Calculated results with some random noise added

| compound | space group | case | functional | remark | result |
|---|---|---|---|---|---|
| HfO2 | Pca21 | Ta in place of one Hf atom beside a C atom occupying an O site | approximate HSE06 | some electrons of C_O–Ta_Hf(-5) may be the host's own; C_O–Ta_Hf(-5) may not be converged; some electrons of C_O–Ta_Hf(-7) may be the host's own; C_O–Ta_Hf(-7) may not be converged | transition level above valence band (-5/-7) 6.01 eV |
| bixbyite In2O3 | Ia-3 | single Mg atom replacing In with the Si-on-In substitution as its nearest neighbour | approximate HSE06 | - | +1/0 level, VBM-referenced 1.45 eV |
| Cu2O | Pn-3m | Na-on-Cu substitution paired with one Cl atom in place of a host O atom at nearest-neighbour distance | approximate HSE06 | Cl_O–Na_Cu(-1) has rearranged away from the named sites | thermodynamic +1/-1 level above the valence band 1.8 eV |
| wurtzite GaN | - | nearest-neighbor pair of the Ga vacancy and In in place of one Ga atom | approximate HSE06 | In_Ga–v_Ga can rearrange into a lower defect | energy of the -2/-3 transition above the valence band top 2.55 eV |
| zircon, ZrSiO4 | - | La on Zr's site next to La on Zr's site | approximate HSE06 | - | (-1/-2) level measured from the valence band maximum 0.85 eV |
| β-Ga2O3 | C2/m | substitutional Ca on the Ga site directly beside a vacancy on the O sublattice | approximate HSE06 | - | transition level above valence band (+3/+2) 0.46 eV |
| zinc-blende AlAs | - | Al vacancy | approximate HSE06 | v_Al can rearrange into a lower defect | ε(-2/-3) above the valence band maximum 0.94 eV |
| cubic Y2O3 | Ia-3 | F on O's site next to interstitial H | approximate HSE06 | - | 0/-1 level relative to the VBM 5.06 eV |